formula	symmetry	case	method	remark	result
monoclinic AlCrCuGaRh12	Cm	-	ML-DFT (r2SCAN)	-	predicted E_gap 0.00 eV
B1 CdSe	-	-	ML-GW (G0W0 from r2SCAN)	-	predicted E_gap 0.69 eV
crystalline Re/HfO2, interfacial oxygen 4.5 nm⁻²	-	-	ML-DFT (r2SCAN)	a learned potential made the glass	work of adhesion W_ad for rigid separation 2.01 J m⁻²
orthorhombic CaO6PbTe	Cmcm	-	ML-r2SCAN+rVV10	-	effective hole mass 3.11 mₑ
hexagonal nickel aluminum carbide Ni2AlC (10-12)	P6_3/mmc	-	ML-DFT (r2SCAN)	-	workfunction 4.62 eV
Au (111)/As2S3 (010) contact	-	-	ML-r2SCAN+rVV10 with HSE06 band edges	this method failed a lab check	n-type Schottky barrier 1.09 eV
LaAlO3 (10−14)/Ru (0001) interface	-	-	ML-r2SCAN+rVV10	this method failed a lab check	W_sep 1.51 J m⁻²
orthorhombic Ga2Se2SrTe2	Cccm	-	ML-r2SCAN and r2SCAN+rVV10	-	clamped-ion dielectric permittivity ε(∞) 6.87
rhombohedral La-V-Ga-Ni compound La2V2Ga21Ni2 (11-20)	R3m	-	ML-DFT (r2SCAN)	-	γ_surf 0.98 J m⁻²
orthorhombic strontium zinc oxide SrZnO2	Pnma	O-site Cl (Cl_O), at the allowed chemical potentials that minimize its formation energy	ML-r2SCAN with HSE06 band edges	further charges may be stable	midgap formation energy 1.00 eV
cubic Mg-Pd-Al compound MgPd2Al	Fm-3m	-	ML-DFT (r2SCAN)	-	bulk modulus K 137 GPa
KVSe2	R-3m	-	ML-r2SCAN+U	without LO-TO splitting	highest-frequency Γ mode without LO–TO splitting 257 cm⁻¹
amorphous Si-H-C (22 at.% H and 11 at.% C, balance Si, 2.052 g/cm3)	-	-	ML-r2SCAN+rVV10	a learned potential made the glass	E_form 0.22 eV/atom
amorphous Zn52Si34Ge14 oxide	-	-	ML-r2SCAN+rVV10	a learned potential made the glass	elastic modulus (E) 76 GPa
rhombohedral Ag3Ga4IrKLa	R3m	-	ML-DFT (r2SCAN)	-	shear modulus of elasticity 21.4 GPa
ZrN (100) contact to monolayer WSe2	-	-	ML-r2SCAN+rVV10 with HSE06 band edges	this method failed a lab check	n-type Schottky barrier 0.31 eV
rhombohedral Hf2NPSe (11-20)	R3m	-	ML-DFT (r2SCAN)	-	r²SCAN adsorption energy of F -1.98 eV
PbTiO3/Sr0.5Ca0.5Zr0.5Hf0.5O3 heterojunction, (001) orientation, at the in-plane lattice constant of NaNbO3	-	-	an ML model of a dielectric-dependent hybrid with spin–orbit coupling	this method failed a lab check	conduction band offset of Sr0.5Ca0.5Zr0.5Hf0.5O3 with respect to PbTiO3 2.30 eV
monoclinic C10H10N2O4	P2_1/c	-	ML-r2SCAN+rVV10	-	average electron effective mass 4.4 mₑ
Ga2AsP (110)/ScAs interface	-	-	ML-DFT (r2SCAN)	-	γ_int 0.84 J m⁻²
rhombohedral Ca2Hf8N16Si3	R3	-	ML-hybrid DFT (HSE06)	-	clamped-ion dielectric permittivity ε(∞) 6.33
orthorhombic Ge4Ni9Sr7	Fmm2	-	ML-DFT (r2SCAN)	-	bulk modulus K 59 GPa
CaCo2O4	Pnma	Cl on O's site	ML-hybrid DFT (HSE06)	further charges may be stable	(+/0) CTL above the VBM 2.21 eV
amorphous Al55Si24Sr21 oxide	-	-	ML-hybrid DFT (HSE06)	a learned potential made the glass	predicted bandgap with tail states 5.27 eV
amorphous Bi0.55Zn0.3Si0.15O1.425	-	-	ML-r2SCAN+rVV10	a learned potential made the glass	mass density (ρ) 7.21 g/cm3
VN (100) contact to monolayer WS2	-	-	ML-r2SCAN+rVV10 with HSE06 band edges	this method failed a lab check	n-type Schottky barrier 0.30 eV
amorphous Ge18In13Te39Se30	-	-	ML-r2SCAN+rVV10	a learned potential made the glass	mass density (ρ) 5.26 g/cm3
SnO2 (100)/Ba2ZnO3 (001) interface	-	-	ML-r2SCAN+rVV10 with HSE06 band edges	-	valence band offset of SnO2 with respect to Ba2ZnO3 -1.38 eV
monoclinic Ag2Ga2SSe3	C2	-	ML-DFT (r2SCAN)	-	average linear thermal expansion coefficient at room temperature 6.9 ppm/K
amorphous Si62P24Nb14 oxide	-	-	ML-r2SCAN with HSE06's shift	a learned potential made the glass; this method failed a lab check	predicted Tauc band gap 4.73 eV
tetragonal calcium neodymium osmium silicide CaNd2Os3Si9	P-42_1c	-	ML-DFT (r2SCAN)	4f levels left out	predicted E_gap 0.00 eV
KMgF3 (110)/Cd (0001) interface	-	-	ML-r2SCAN+rVV10	this method failed a lab check	W_sep 0.36 J m⁻²